Machine-learning estimates, not calculations

Q: What does ML-estimated HSE06 give for C migration by the vacancy mechanism in GeO2 in P42/mnm (rutile, on O's site, paired with a vacancy of O, charge 0)?
A: The rate-limiting migration barrier is 2.83 eV.

Task: estimate the surrogate HSE06 result for S replacing a N atom beside a Be atom occupying a Si site in β-Si3N4.
Answer: reaction energy gain for Be_Si(-1) + S_N(+1) → Be_Si–S_N(0) 1.9 eV

Task: estimate the ML-HSE06 result for a nearest-neighbor pair of Fe substituting for Al and Be substituting for Al in α-Al2O3 in R-3c.
Answer: binding energy (positive if they attract) (Be_Al(-1) + Fe_Al(-1) → Be_Al–Fe_Al(-2)) -0.3 eV

Q: What does ML-estimated r2SCAN give for Sr hopping via vacancies in GaSb in F-43m (zinc-blende, on Ga's site, paired with a vacancy of Ga, charge +2)?
A: The migration barrier is 1.98 eV.

Task: estimate the ML-estimated HSE06 result for F on the O sublattice and Be at a site normally held by Zr on neighbouring sites in HfZrO4 in Pc (an ordered alloy).
Answer: charge-neutral pair binding energy 4.77 eV

Task: estimate the estimated HSE06 result for substitutional Li on the Ti sublattice paired with a Cu interstitial in anatase (TiO2).
Answer: fixed-charge binding energy for Li_Ti(-3) + Cu_i(+1) → Li_Ti–Cu_i(-2) 0.77 eV

Task: estimate the ML-estimated HSE06 result for a single As vacancy paired with a single Cl interstitial at nearest-neighbour distance in zinc-blende AlAs (remark: shallow levels aren't counted).
Answer: +2/0 level relative to the VBM 0.88 eV

Task: estimate the ML-estimated HSE06 result for a complex of Fe replacing a Be atom and a F_i interstitial in wurtzite BeO.
Answer: equilibrium binding energy at the conduction band's bottom -0.27 eV

Task: estimate the ML-estimated HSE06 result for a nearest-neighbor pair of interstitial C and Br at a C site in 4H-SiC.
Answer: binding energy (positive if they attract) (Br_C(0) + C_i(-1) → Br_C–C_i(-1)) 2.92 eV

Task: estimate the ML-HSE06 result for Mg occupying one La site and N at a site normally held by O on neighbouring sites in hexagonal La2O3.
Answer: charge-conserving binding energy for Mg_La(-1) + N_O(-1) → Mg_La–N_O(-2) -0.14 eV

Task: estimate the estimated HSE06 result for Mo on W's site next to Re on W's site in bulk 2H-WSe2.
Answer: complex binding energy for total charge 0 -0.12 eV

Q: What does ML-predicted HSE06 give for the Ga_Al-N_i complex in rhombohedral LaAlO3 (remark: shallow levels aren't counted)?
A: The charge transition level (+2/+1) below the conduction band minimum is 3.82 eV.

Task: estimate the ML-predicted HSE06 result for W replacing a Hf atom beside C replacing an O atom in HfO2 in Pca21 (remark: shallow levels aren't counted).
Answer: ε(+6/+4) above the valence band maximum 2.37 eV

Task: estimate the estimated HSE06 result for Ti on the Zn sublattice directly beside B on the Zn sublattice in zinc-blende ZnS.
Answer: energy gain upon B_Zn(+1) + Ti_Zn(+1) → B_Zn–Ti_Zn(+2) -0.18 eV

Q: What does ML-predicted r2SCAN give for interstitially diffusing B in Nb (bcc)?
A: The energy barrier for diffusion (excluding formation) is 1.01 eV.

Q: What does ML-HSE06 give for the H_i defect in the first coordination shell of substitutional Sr on the Si site in low quartz (SiO2)?
A: The association energy for Sr_Si(-1) + H_i(+1) → Sr_Si–H_i(0) is 2.88 eV.

Q: What does estimated HSE06 give for Ba on Zr's site next to W on Zr's site in monoclinic ZrO2 in P21/c?
A: The complex binding energy with E_F at the conduction band's bottom is -0.22 eV.

Task: estimate the estimated HSE06 result for a vacant Ga site next to the Ca_Ga substitutional defect in β-Ga2O3.
Answer: binding energy (attraction positive) for Ca_Ga(-1) + v_Ga(+1) → Ca_Ga–v_Ga(0) 0.91 eV

Q: What does ML-estimated r2SCAN give for the Ta_Al–V_Al complex in charge state -2 in AlN (wurtzite)?
A: The migration barrier is 2.74 eV.

Task: estimate the ML-predicted r2SCAN result for interstitially diffusing La [+3] in BN in F-43m (zinc-blende).
Answer: long-range migration barrier 2.88 eV

Task: estimate the estimated HSE06 result for one Te atom in place of a host N atom as a nearest neighbour of substitutional Mo on the Si site in orthorhombic Si2N2O (remark: shallow levels aren't counted).
Answer: 0/-1 thermodynamic level (from VBM) 4.99 eV

Task: estimate the surrogate HSE06 result for Y at an In site beside W at a Ga site in InGaZnO4 in P2/m (an ordered alloy).
Answer: binding energy (attraction positive) for W_Ga(+1) + Y_In(0) → W_Ga–Y_In(+1) 0.07 eV

Task: estimate the ML-predicted HSE06 result for interstitial C next to interstitial Na in wurtzite GaN.
Answer: binding energy for all-neutral constituents 1.34 eV

Q: What does ML-HSE06 give for a complex of an extra Co atom between lattice sites and a single F interstitial at nearest-neighbour separation in zinc-blende SiGe (an ordered alloy) (remark: shallow levels aren't counted)?
A: The charge transition level (+2/0) below the conduction band minimum is 1.05 eV.